Estimates, from a fitted model

Columns: ML-estimated linear thermal expansion coefficient [10⁻⁶ K⁻¹]; ML-estimated room-temperature thermal conductivity [W/mK]; ML-estimated formation enthalpy [eV/atom]; ML-estimated melting point [K]
Y10Ag17 | 16.1, 37.7, -0.28, 1305
Cd3Ga2(SiO4)3 | 6.4, 3.50, -2.4, 1707
Al1.977Ru0.028Si0.8458Ge0.1492O5 | 6.5, 7.3, -3.3, 1927
Hf0.98Zr0.02C | 7.2, 35.5, -1.1, 4097
PbFe2Si2S8 | 11.3, 1.24, -0.70, 1190
Al6I | 15.1, 22.0, -0.15, 966
Na0.94Ti0.6Ni0.4O2 | 13.2, 3.09, -2.4, 1635
Cs2KLi2F5 | 35.8, 0.82, -3.0, 880